ML-r2SCAN predicts that the (1 0 3) facet of dysprosium gadolinium antimonide (DyGdSb) [P4/nmm, #129] has a work function Φ of 3.38 eV.
ML-HSE06 gives melt-quenched amorphous S<sub>89</sub>Si<sub>7</sub>Ge<sub>4</sub> (remark: a learned potential made the glass) an estimated gap without tail states of 3.33 eV.
ML-r2SCAN gives the (1 1 -3) facet of yttrium carbide (YC<sub>2</sub>) [C2/m, #12] an IP of 3.82 eV.
ML-r2SCAN+U and HSE06 predicts that strontium manganese oxide (SrMnO<sub>3</sub>) [Pnma, #62] has an ε<sub>s</sub> of 29.3.
ML-r2SCAN predicts that amorphous Fe49Zr21Ni19Cr11 (remark: a learned potential made the glass; the modulus is about 15% above a fully relaxed glass's) has a modulus of elasticity of 111 GPa.
ML-r2SCAN+rVV10 predicts that amorphous Mo70Zr23Si7 oxide (remark: a learned potential made the glass) has a formation energy per atom (E<sub>form</sub>) of -2.60 eV per atom.
ML-r2SCAN predicts that a crystalline Ni<sub>3</sub>NbC<sub>4</sub> electrode on HfO<sub>2</sub>, interfacial oxygen 4.5 nm⁻² (remark: a learned potential made the glass; this method failed a lab check) has an effective workfunction Φ<sub>eff</sub> of 4.31 eV.
ML-HSE06 with spin–orbit coupling gives the Al<sub>0.8125</sub>In<sub>0.1875</sub>As/In<sub>0.75</sub>Al<sub>0.25</sub>As<sub>0.25</sub>P<sub>0.75</sub> interface (substrate: InP(001)) (remark: this method failed a lab check) a valence band offset of In<sub>0.1875</sub>Al<sub>0.8125</sub>As with respect to In<sub>0.75</sub>Al<sub>0.25</sub>As<sub>0.25</sub>P<sub>0.75</sub> of 0.08 eV.
ML-r2SCAN predicts that Ir3In on amorphous Al2O3 with 2 O/nm² between them (remark: a learned potential made the glass; this method failed a lab check) has an effective workfunction Φ<sub>eff</sub> of 4.98 eV.
ML-r2SCAN gives the (20-1) surface of La3IrGe3 [C2/m] an E<sub>surf</sub> of 0.64 J/m^2.
ML-r2SCAN gives the Ta<sub>2</sub>B/diamond(111) interface an areal energy density of the interface of 3.58 J/m^2.
an ML model of the study of a defect (r2SCAN, against HSE06's band edges, with one trapped carrier's self-interaction removed) predicts that an interstitial fluorine atom in ZrSiO<sub>4</sub> [I4<sub>1</sub>/amd, #141] (remark: further charges may be stable) has a formation energy of the defect with the Fermi level at mid-gap, under growth conditions that favour it of 2.47 eV.
ML-r2SCAN+rVV10 predicts that Sm<sub>10</sub>Sb<sub>3</sub>Te<sub>3</sub> [P-62m, #189] has a bulk modulus of 68 GPa.
ML-r2SCAN+rVV10 predicts that Pb(001) on NiSi2(110) (fluorite structure) (remark: this method failed a lab check) has a work of interfacial separation per unit area of 1.11 J/m^2.
ML-r2SCAN+rVV10 predicts that melt-quenched amorphous BaO-Nb<sub>2</sub>O<sub>5</sub> (molar ratio 67.5:32.5) (remark: a learned potential made the glass) has a modulus of elasticity of 46.3 GPa.
ML-r2SCAN+rVV10 gives the Cs<sub>6</sub>K<sub>12</sub>At<sub>4</sub>S<sub>3</sub>I<sub>8</sub> (01-15) surface [R-3c, #167] an E<sub>surf</sub> of 0.26 J/m^2.
ML-r2SCAN with HSE06 band edges gives gadolinium incorporated on the magnesium sublattice in tilasite (CaMg(AsO<sub>4</sub>)F) (remark: further charges may be stable; 4f levels left out) an ε(+1/0) − E<sub>v</sub> of 5.43 eV.
ML-HSE06 with spin–orbit coupling gives the Ga<sub>0.875</sub>In<sub>0.125</sub>As/AlP<sub>0.5625</sub>As<sub>0.4375</sub> interface (substrate: Ge(110)) (remark: this method failed a lab check) a valence band offset of In<sub>0.125</sub>Ga<sub>0.875</sub>As with respect to AlAs<sub>0.4375</sub>P<sub>0.5625</sub> of 0.85 eV.
ML-HSE06 predicts that nitrogen incorporated on the sulfur sublattice in calcium gallium sulfide (CaGa<sub>2</sub>S<sub>4</sub>) [Fddd, #70] (remark: further charges may be stable) has an acceptor ionization energy (0/-1) of 0.93 eV.
ML-r2SCAN predicts that Ga3Mo16Pd4AuN8 [P-3m1] has an estimated band-gap energy of 0.00 eV.
ML-r2SCAN predicts that the Ta(Rh) alloy at 750 K has a free energy of solute segregation to grain boundaries of -0.59 eV.
ML-r2SCAN predicts that a neutral chlorine-site vacancy in CsBC<sub>3</sub>ClF<sub>9</sub> [P2<sub>1</sub>3, #198] (chlorine-rich environment) has a defect formation enthalpy ΔH<sub>f</sub> of 3.50 eV.
ML-r2SCAN predicts that MnSn(BO<sub>3</sub>)<sub>2</sub> [R-3, #148] has a shear modulus G of 71 GPa.
ML-r2SCAN and r2SCAN+rVV10 predicts that TeS<sub>2</sub>O<sub>5</sub> [C2/c, #15] has an ε<sub>s</sub> of 10.2.
ML-r2SCAN with HSE06's shift predicts that melt-quenched amorphous Al<sub>2</sub>O<sub>3</sub>-Nb<sub>2</sub>O<sub>5</sub>-ZrO<sub>2</sub> (molar ratio 50:19.5:30.5) (remark: a learned potential made the glass; this method failed a lab check) has an estimated optical band gap (Tauc) of 4.46 eV.
ML-r2SCAN with HSE06 band edges gives the ScIr/Ge(110) interface (remark: this method failed a lab check) a Schottky barrier height for electrons of 0.39 eV.
ML-r2SCAN, averaged at 300 K, over all directions gives SrLiLaAl2O6 [Pnma] a direction-averaged hole mass of 2.13 mₑ.
ML-r2SCAN+rVV10 with HSE06 band edges predicts that the Ca<sub>2</sub>N/ML arsenene contact (remark: this method failed a lab check) has a Schottky barrier height for electrons of 0.56 eV.
ML-PBEsol gives MnV [P4/mmm] a ρ(300 K) of 17.4 uOhm cm.
ML-r2SCAN+rVV10 predicts that hexagonal Ti<sub>3</sub>AlC<sub>2</sub>(0001) on top of tetragonal SnF<sub>4</sub>(001) (remark: this method failed a lab check) has an interface separation energy of 4.63 J/m^2.
ML-r2SCAN predicts that the intermetallic Nb<sub>3</sub>VRu<sub>4</sub> (1 0 3) surface [P4/mmm, #123] has a work function Φ of 4.20 eV.
ML-r2SCAN gives the intermetallic Hf<sub>5</sub>VRh<sub>4</sub> (1 1 0) surface [P4/mmm, #123] an E<sub>surf</sub> of 1.84 J/m^2.